monoclinic Ca6SeS5 (C2/m), selenium on the sulfur site | ML-r2SCAN+rVV10 with HSE06 band edges (remark: further charges may be stable) | (+1/0) CTL above the VBM 0.01 eV
tetragonal NaTbSe2 (I41/amd), (100) facet | ML-r²SCAN | surface formation energy 0.43 J m-2
brownmillerite Ba2In2O5, indium on the barium site | ML-HSE (remark: further charges may be stable) | (+1/0) CTL above the VBM 2.16 eV
monoclinic Li2ThTe3 (C2/m), (40-1) facet | ML-r2SCAN+rVV10 | surface formation energy 0.42 J m-2
monoclinic GdYIrO6 (P2/c) | ML-r²SCAN | mh* 4.8 mₑ
glassy Fe55Nb19B26 | ML-r²SCAN (remark: a learned potential made the glass) | energy of formation ΔEf -0.03 eV atom⁻¹
Ga0.375In0.625As–Zn0.625Mg0.375Se0.75Te0.25 heterointerface, (110) orientation, at the in-plane lattice constant of InP | ML-HSE06 + spin-orbit coupling (remark: this method failed a lab check) | ΔEv (In0.625Ga0.375As relative to Zn0.625Mg0.375Se0.75Te0.25) 0.90 eV
Pd3Sn on AlN(10-10) | ML-r2SCAN with HSE06 band edges (remark: this method failed a lab check) | Schottky barrier Φn 3.17 eV
rhombohedral Ba3V2S8 (R-3m) | ML-HSE | predicted energy band gap 2.12 eV
cubic lithium selenide (110) with a B1 lithium fluoride (100) overlayer | ML-r2SCAN+rVV10 (remark: this method failed a lab check) | work of separation W_sep 0.31 J m-2
orthorhombic La4As2O3Se6 (Iba2), (010) facet, from the bulk band edges | ML-HSE | ionization potential (IP) 5.73 eV
triclinic DyYGaAlO6 (P-1) | ML-r²SCAN (remark: without LO-TO splitting) | highest phonon wavenumber at q = 0 (without LO–TO splitting) 720 cm^-1